# Neural-network predictions for known or invented materials (not calculations)

Calculations on CoMn6Ni (#123) with ML-r²SCAN yield an elastic constant C66 of 99.9 GPa.